## Tl₉Rb₅K₃H₄Cl₁₃ (space group Cmmm, #65)
ML-r2SCAN + spin-orbit coupling results
linear spin-splitting coefficient of the conduction band: 0.0000 eV Å

## intermetallic Sr₂ZrPd₉ (space group R3̄m, #166)
ML-DFT (r2SCAN) results
visible transmittance T_vis at a film thickness of 10 nm: 22.7 %

## WCo₁₈Ga₄Al₁₄Nb₂ (space group P4/mmm, #123)
ML-DFT (r2SCAN) results
volume per atom: 11.8 A^3/atom

## intermetallic CaRhGa (space group P6₃/mmc, #194)
ML-DFT (r2SCAN) results
650 nm reflectance: 56.7 %